We used a machine-learned model to estimate what the named method would give for every value below; these are not calculations or measurements. Some random noise has been added.

For a system consisting of a cluster of one Se and one B substituted next to a vacancy in silicon, the surrogate HSE06 overall cluster binding energy (all species neutral, positive when more stable than the fully separated parts) is 3.5 eV.
The table lists the surrogate HSE06 total binding energy (fully separated minus clustered, neutral charge states throughout) for a complex of one vacancy and three Sn and one In on adjoining lattice sites in Ge (Fd-3m) as 2.8 eV.
Our surrogate HSE06 estimate of the defect-pair binding energy for a single As atom replacing Ge in the first coordination shell of Cr substituting for Si in SiGe (F-43m) (remark: all defects neutral) is 1.9 eV.
The entry for the first-neighbour pair formed by Fe at a site normally held by Ge and an interstitial Li atom in SiGe, ordered as zinc blende (the real alloy is random) (remark: all defects neutral) records the surrogate HSE06 defect-pair binding energy as 1.6 eV.
Surrogate HSE06 | Si containing a single Bi atom replacing Si and substitutional Y on the Si site as nearest neighbours | pair binding energy (energy of the isolated neutral defects minus that of the neutral pair) | 2.2 eV
Density functional theory with surrogate HSE06 puts the binding energy (drop in energy from two distant neutral defects to one neutral pair) for an interstitial Au atom next to a single Cl atom replacing Si in silicon at about 2.5 eV.
Result for the vacancy-centred NIn2V cluster in silicon, surrogate HSE06 level, total neutral-cluster binding energy: about 5.4 eV.
